Estimates for ideal, clean interfaces

Within ML-estimated r2SCAN+rVV10, Fd-3m Si(100) on I-42m Cu2CdSiTe4(001) is found to have a work of separation of 1.1 J/m². Fm-3m CeO2(111) on P63/mmc MoS2(0001) was studied in ML-estimated r2SCAN+rVV10, where its work of separation equals 0.41 J/m². Within ML-estimated r2SCAN+rVV10, P212121 GeF2(101) on P6322 BaAl2O4(10-10) is found to have a work of separation of 1.21 J/m². Within ML-estimated r2SCAN+rVV10, Pm-3m VIr3(100) on F-43m ZnTe(100) (remark: this method failed a lab check: work of separation) is found to have a work of separation of 2.82 J/m². Within ML-estimated r2SCAN+rVV10, F-43m CdS(100) on R-3m RbTmO2(0001) is found to have a work of separation of 0.4 J/m². Within ML-estimated r2SCAN+rVV10, a film of ZrTe(10-10) (P-6m2) on MgAg(111) (Pm-3m) is found to have a work of separation of 1 J/m². a film of Sb2S3(100) (Pnma) on PbTi3O7(100) (P21/m) was studied in ML-estimated r2SCAN+rVV10, where its work of separation equals 0.55 J/m². Within ML-estimated r2SCAN+rVV10, a film of YSi(111) (Cmcm) on TiSi2(001) (Cmcm) is found to have a work of separation of 2.18 J/m². Within ML-estimated r2SCAN+rVV10, a film of BaZrO3(110) (Pm-3m) on SrBi2O4(100) (C2/m) is found to have a work of separation of 0.72 J/m². P-6m2 WN(10-10) on Pnma Sb2Se3(101) was studied in ML-estimated r2SCAN+rVV10 (remark: this method failed a lab check: work of separation), where its work of separation equals 0.41 J/m². Within ML-estimated r2SCAN+rVV10, a film of ScS(100) (Fm-3m) on HfSi2(021) (Cmcm) is found to have a work of separation of 1.3 J/m². a film of Cu(111) (Fm-3m) on NbIr(101) (P4/mmm) was studied in ML-estimated r2SCAN+rVV10, where its work of separation equals 3.66 J/m². Within ML-estimated r2SCAN+rVV10, a film of Zr5Te4(100) (I4/m) on LaN(100) (Fm-3m) (remark: this method failed a lab check: work of separation) is found to have a work of separation of 0.46 J/m². Within ML-estimated r2SCAN+rVV10, a film of ZrSi(010) (Cmcm) on FePt(101) (P4/mmm) is found to have a work of separation of 3.71 J/m². a film of HfMo2(111) (Fd-3m) on Bi2Se3(0001) (R-3m) was studied in ML-estimated r2SCAN+rVV10 (remark: this method failed a lab check: work of separation), where its work of separation equals 2.7 J/m². a film of In(001) (I4/mmm) on VB(010) (Cmcm) was studied in ML-estimated r2SCAN+rVV10, where its work of separation equals 3.15 J/m².